Machine-learning estimates, not calculations

- wurtzite AlN in P63mc, As on N's site next to Sn on Al's site: ML-HSE (remark: shallow levels aren't counted) transition level above valence band (+2/+1) 0.59 eV
- 2H-tungsten diselenide in P63/mmc, defect pair of a F-for-Se substitution and a P-for-Se substitution: ML-predicted HSE (remark: shallow levels aren't counted) transition level above valence band (0/-1) 1.25 eV